Estimates, from a fitted model

# ML-estimated a lattice parameter [Å]; ML-estimated thermal conductivity [W/(m K)]; ML-estimated volume per atom V₀ [Å³]; ML-estimated Debye temperature [kelvin]; ML-estimated shear modulus [gigapascals]
Fe0.9Au0.1 (P63/mmc) is 6.7 30.3 12.74 360 65
PtMnBa3.3Cd0.7S8 (F-43m) is 10.4 0.97 25.1 230 22.7
Ag3RhCl6 (P-31c) is 8.4 0.412 22.4 150 7.8
Au3Ni (Pm-3m) is 3.75 95 15.36 200 36.2
CeMg2Ho9 (R-3m) is 6.7 3.31 30.1 170 21.9
Sn0.89Sb0.11Au (P63/mmc) is 5.34 26.8 22.2 150 20.0
TaSe0.43Te1.57 (P-3m1) is 3.71 4.77 25.4 160 23.7
Hf2Ni12P7 (P-6) is 8.9 2.73 11.96 400 76